Properties predicted by machine learning (not calculations).

[ML-r2SCAN+rVV10] amorphous S68Mo32 oxide (remark: a learned potential made the glass): ρ = 3.55 g/cm³
[an ML model of a learned potential] amorphous Ti60Sb35Y5 oxide: ρ = 4.46 g/cm³
[ML-r2SCAN with HSE06's shift] amorphous Al2O3/TiO2-doped HfO2 (9.9 mol% Al2O3 and 9.9 mol% TiO2) (remark: a learned potential made the glass; this method failed a lab check): predicted band gap energy by the Tauc method = 4.39 eV
[ML-DFT-r2SCAN] Mg in No. 225, (111) face: work function Φ = 3.84 eV
[ML-r2SCAN+rVV10 with HSE06 band edges] tetragonal AgGaS2(101)/tetragonal HgI2(001) interface, fit 2: band offset VBM(film) − VBM(substrate) = 0.39 eV
[ML-r2SCAN with HSE06's shift] a-GeO2-BaO-HfO2-Ta2O5 (28.1 mol% BaO, 24 mol% HfO2 and 4.2 mol% Ta2O5, balance GeO2) (remark: a learned potential made the glass; this method failed a lab check): predicted band gap energy by the Tauc method = 5.09 eV
[ML-r2SCAN+rVV10] 2L-TaNiTe5 (remark: this method failed a lab check): separation energy per unit area = 0.347 J/m^2
[ML-r2SCAN+rVV10 on a learned potential's paths] CaSb2F12 in P-1, Ca migration by the vacancy mechanism, charge: 2, path: the easiest: diffusion energy barrier = 1.79 eV
[ML-r2SCAN+U and HSE06] BaHf2ZnTe2O12 in No. 15: electronic part of the relative permittivity (ε_el) = 3.40
[ML-r2SCAN with HSE06's shift] a-Ga0.64Zr0.36OxNy (N/(N+O) = 0.12) (remark: a learned potential made the glass; this method failed a lab check): predicted band gap energy by the Tauc method = 3.96 eV
[ML-DFT-r2SCAN] Rb2PtH6 in No. 225: hole eff. mass = 6.0 mₑ
[ML-DFT-r2SCAN] Ba12ZnCd3O16 in No. 31, temperature: 300: Tr(κ_L)/3 of the isotopically pure material at 300 K (BTE, r2SCAN functional) = 1.31 W m-1 K-1